Estimated by a model fitted to DFT

Calculations on the O-on-Ge substitution with an extra Cu atom between lattice sites as its nearest neighbour in zinc-blende SiGe (space group F-43m) (an ordered alloy) with ML-HSE06 yield a binding energy (positive if they attract) (O_Ge(0) + Cu_i(-1) → O_Ge–Cu_i(-1)) of 1.76 eV. Calculations on the Mn_B-N_i pair in bulk hexagonal BN with surrogate HSE06 yield a binding energy of the pair in charge state -1 of 3.09 eV. Calculations on vacancy-mediated vanadium diffusion on the nitrogen sublattice in TiN with surrogate r2SCAN yield a migration barrier of 3.78 eV. With ML-HSE06, we obtain for a single F atom replacing C and substitutional S on the C site side by side in 4H-SiC (space group P63mc) a binding energy (positive if they attract) (Fermi level at the valence band's top) of -2.06 eV. With ML-estimated HSE06, we obtain for the W_Hf-W_Hf pair in monoclinic HfO2 (space group P21/c) (remark: shallow levels aren't counted) a transition level above valence band (+2/+1) of 3.28 eV. Calculations on Co interstitial in the 0 charge state in rhombohedral LaAlO3 with ML-r2SCAN yield an energy barrier for diffusion (excluding formation) of 1.51 eV. Calculations on the Sn-on-Si substitution directly beside an empty Si lattice site in sinoite (Si2N2O) with ML-estimated HSE06 (remark: shallow levels aren't counted) yield a ε(-1/-2) − E_V of 2.8 eV. With ML-HSE06, we obtain for a nearest-neighbor pair of boron substituting for titanium and aluminum at a titanium site in anatase TiO2 (remark: shallow levels aren't counted) a ε(+1/0) above the valence band maximum of 0.72 eV. With estimated HSE06, we obtain for O on N's site next to interstitial Li in wurtzite GaN a complex binding energy, O_N(+1) + Li_i(+1) → O_N–Li_i(+2) of -0.55 eV. Calculations on the nearest-neighbour pair of Ge on the Y sublattice and the Be_i defect in bixbyite Y2O3 with ML-predicted HSE06 (remark: shallow levels aren't counted) yield a -1/-3 level relative to the VBM of 5.2 eV. Calculations on Hf substituting for Zr and Cr at an interstitial site side by side in monoclinic ZrO2 (space group P21/c) with estimated HSE06 (remark: shallow levels aren't counted) yield a thermodynamic +1/0 level above the valence band of 3.91 eV. With ML-estimated HSE06, we obtain for O on P's site next to interstitial F in zinc-blende GaP (remark: shallow levels aren't counted) an energy of the 0/-2 transition above the valence band top of 2.02 eV. Calculations on one Na atom in an interstitial position paired with the Fe-on-In substitution at nearest-neighbour distance in bixbyite In2O3 with ML-predicted HSE06 (remark: shallow levels aren't counted) yield a +1/0 level, VBM-referenced of 1.92 eV. With ML-predicted r2SCAN, we obtain for interstitial N diffusion in SiO2 (space group P3221) (α-quartz, charge 0) a migration barrier of 1.3 eV. With surrogate HSE06, we obtain for Ca at a Ti site paired with a V_O vacancy in antiferrodistortive SrTiO3 (remark: shallow levels aren't counted) a +2/0 level below the conduction band minimum of 2.61 eV. Calculations on Sr_Be + V_Be complex, q = -2 in BeO (space group P63mc) (wurtzite) with surrogate HSE06 yield a migration barrier of 2.39 eV. With ML-estimated HSE06, we obtain for migration of interstitial Mn in GeO2 (space group P3121) (α-quartz, charge +1) a migration barrier of 0.28 eV. With surrogate HSE06, we obtain for the Lu_Sc-Ni_Sc complex in bixbyite Sc2O3 an energy released by the reaction Lu_Sc(0) + Ni_Sc(+1) → Lu_Sc–Ni_Sc(+1) of 0.1 eV. Calculations on the nearest-neighbour configuration of Re occupying one Mo site and Zn at a site normally held by Mo in 2H-MoS2 (space group P63/mmc) with surrogate HSE06 yield a binding energy of the complex formed via Re_Mo(0) + Zn_Mo(-2) → Re_Mo–Zn_Mo(-2) of 0.99 eV. With ML-HSE06, we obtain for substitutional Ca on the Ga sublattice next to Y replacing a Ga atom in zinc-blende GaSb (space group F-43m) a complex binding energy, Ca_Ga(-1) + Y_Ga(0) + h⁺ → Ca_Ga–Y_Ga(0) of -0.02 eV. With estimated HSE06, we obtain for a nearest-neighbor pair of Ga on the Al site and Fe substituting for Al in wurtzite AlN a stabilization energy of the pair in Fe_Al(+1) + Ga_Al(0) → Fe_Al–Ga_Al(+1) of 0 eV. With ML-predicted r2SCAN, we obtain for Zn migration by the interstitial mechanism in Ga2O3 (space group C2/m) (β-phase, charge 0) an energy barrier for diffusion (excluding formation) of 0.4 eV. Calculations on a H atom at an interstitial site beside a Nb atom occupying a Si site in β-Si3N4 with surrogate HSE06 yield a binding energy (Fermi level at the conduction band's bottom) of 0.31 eV. Calculations on Ge on Zn's site next to interstitial Cu in zinc-blende ZnTe with estimated HSE06 yield a binding energy of the pair in charge state +1 of 0.36 eV. With surrogate r2SCAN, we obtain for S_F–V_F pair [+2] in CaF2 (fluorite-type) a long-range migration barrier of 1.48 eV. With ML-estimated HSE06, we obtain for a single Ta atom replacing La paired with Y substituting for La at nearest-neighbour distance in hexagonal La2O3 (remark: shallow levels aren't counted) a thermodynamic charge transition level (+2/0) from the valence band of 4.44 eV. Calculations on the N_S-Sc_W pair in tungstenite (WS2) (space group P63/mmc) with surrogate HSE06 (remark: shallow levels aren't counted) yield a -1/-2 level relative to the VBM of 0.75 eV. With estimated HSE06, we obtain for Pd substituting for Si directly beside the Be-on-Si substitution in diamond cubic Si (space group Fd-3m) (remark: shallow levels aren't counted) a -1/-2 charge-state transition energy above the VBM of 1.09 eV. With ML-HSE06, we obtain for the N interstitial in the first coordination shell of the V_C defect in diamond a binding energy associated with v_C(+1) + N_i(+1) → v_C–N_i(+2) of 5.91 eV. With estimated HSE06, we obtain for Sr replacing a Zn atom beside Cd substituting for Zn in zinc-blende ZnS an association energy for Cd_Zn(0) + Sr_Zn(0) → Cd_Zn–Sr_Zn(0) of 0.01 eV. Calculations on the K-on-Ga substitution with C on the As sublattice as its nearest neighbour in zinc-blende GaAs with ML-predicted HSE06 (remark: shallow levels aren't counted) yield an energy of the 0/-1 transition below the conduction band bottom of 1.19 eV. With surrogate HSE06, we obtain for Mg on Ge's site next to interstitial Li in germanium a pair binding energy (Mg_Ge(-2) + Li_i(+1) → Mg_Ge–Li_i(-1)) of 0.71 eV.